# Values estimated by a neural network for real and hypothetical materials

Sr2VAl3 (space group P63/mmc) was studied in ML-r2SCAN meta-GGA, where its volume-normalised absorption cross-section of a small spherical particle in water over 400–700 nm equals 17 μm²/μm³.

Mg₈PdLa₂ intermetallic (space group Immm) was studied in ML-r2SCAN meta-GGA, where its volume-normalised absorption cross-section of a small spherical particle in water over 400–700 nm equals 20 μm²/μm³.

Within ML-r2SCAN meta-GGA, WMo₂N (tungsten molybdenum nitride) (space group P2₁/m) is found to have a volume-normalised absorption cross-section of a small spherical particle in water over 400–700 nm of 9 μm²/μm³.

Within ML-r2SCAN meta-GGA, Ca₃TaLi₃N₈ (calcium tantalum lithium nitride) (space group R3̄m) is found to have a volume-normalised absorption cross-section of a small spherical particle in water over 400–700 nm of 21 μm²/μm³.

Within ML-r2SCAN meta-GGA, MnV2Ni2Pd2Rh (space group C222) is found to have a volume-normalised absorption cross-section of a small spherical particle in water over 400–700 nm of 10 μm²/μm³.

Within ML-r2SCAN meta-GGA, BaRu4B4 (space group R3) is found to have a volume-normalised absorption cross-section of a small spherical particle in water over 400–700 nm of 12 μm²/μm³.

PbSi₁₀Sr₁₄Zn₁₄ (space group R3m) was studied in ML-r2SCAN meta-GGA, where its volume-normalised absorption cross-section of a small spherical particle in water over 400–700 nm equals 14 μm²/μm³.

Within ML-r2SCAN meta-GGA, NaTa2B6 (space group P6/mmm) is found to have a volume-normalised absorption cross-section of a small spherical particle in water over 400–700 nm of 15 μm²/μm³.

Ba₇Fe₂Mn₃O₂₁Sr₂ (space group P1̄) was studied in ML-r²SCAN+U, where its volume-normalised absorption cross-section of a small spherical particle in water over 400–700 nm equals 6.6 μm²/μm³.

Within ML-r2SCAN meta-GGA, ScCoPd₄Pt₁₀ intermetallic (space group P6/mmm) is found to have a volume-normalised absorption cross-section of a small spherical particle in water over 400–700 nm of 13 μm²/μm³.

Within ML-r2SCAN meta-GGA, Co₅BeB₂ (cobalt beryllium boride) (space group I4/mcm) is found to have a volume-normalised absorption cross-section of a small spherical particle in water over 400–700 nm of 17 μm²/μm³.

Within ML-r2SCAN meta-GGA, EuAgAs (europium silver arsenide) (space group P6₃/mmc) is found to have a volume-normalised absorption cross-section of a small spherical particle in water over 400–700 nm of 8.9 μm²/μm³.

Within ML-r2SCAN meta-GGA, Hf₂RhMg₃ intermetallic (space group P6₃/mmc) is found to have a volume-normalised absorption cross-section of a small spherical particle in water over 400–700 nm of 19 μm²/μm³.

Within ML-r2SCAN meta-GGA, PdAu₃ intermetallic (space group Pm3̄m) is found to have a volume-normalised absorption cross-section of a small spherical particle in water over 400–700 nm of 22 μm²/μm³.

Ag₇As₇Hf₇In₁₀Pu (space group Pmm2) was studied in ML-r2SCAN meta-GGA, where its volume-normalised absorption cross-section of a small spherical particle in water over 400–700 nm equals 13 μm²/μm³.

Y₃Rh₃Ga₈ intermetallic (space group Immm) was studied in ML-r2SCAN meta-GGA, where its volume-normalised absorption cross-section of a small spherical particle in water over 400–700 nm equals 14 μm²/μm³.